Properties predicted by machine learning (not calculations):

| formula | space group | functional | predicted bandgap [eV] |
|---|---|---|---|
| As2CaPd | Cmcm | ML-DFT-r2SCAN | 0.00 |